Wherever a method is named below, the value is a machine-learned estimate of what it would give, not a calculation or measurement. Some random noise has been added.

The value we adopt for the ML-predicted HSE06 total complex binding energy (summed formation energies of the neutral constituents minus that of the neutral cluster) of the vacancy-centred As2Sn2V cluster in Ge is 4.1 eV.
For the vacancy-centred Si3ZnV cluster in Ge, the total complex binding energy (summed formation energies of the neutral constituents minus that of the neutral cluster) at the ML-predicted HSE06 level of theory is 1.1 eV.
The table lists the ML-predicted HSE06 total binding energy for a vacancy decorated with one Mg and one Ga on adjacent substitutional sites in Si (remark: all defects neutral) as 3.86 eV.
Method: ML-predicted HSE06; property: binding energy (drop in energy from two distant neutral defects to one neutral pair); structure: substitutional Ag on the Ge site next to In at a site normally held by Si in SiGe, ordered as zinc blende (the real alloy is random); value: about 0.9 eV.
With the ML-predicted HSE06 functional, the interstitial trapping energy (energy before capture minus energy after, neutral charge states throughout) for the complex formed when the Pd interstitial joins a dopant-vacancy complex of composition Bi2V in germanium works out to 1.7 eV.
Within ML-predicted HSE06, the attachment energy (one extra neutral interstitial joining a neutral cluster, positive if bound) for Si containing one Na atom in an interstitial position attached to the S2V cluster comes to 2.84 eV.
Applied to germanium containing Mn at an interstitial site attached to the vacancy-centred Bi2V cluster, ML-predicted HSE06 gives the interstitial detachment energy (cost of moving the added interstitial far from the cluster, all species neutral) as 2.05 eV.
The ML-predicted HSE06 data give the pair binding strength (energy by which the neutral pair lies below its separate neutral constituents) for the first-neighbour pair formed by La on the Ge sublattice and a single Sn atom replacing Ge in SiGe as 0.25 eV.
Within ML-predicted HSE06, the overall binding energy for the SnMg2V cluster in Ge (Fd-3m) (remark: all defects neutral) comes to 3.4 eV.
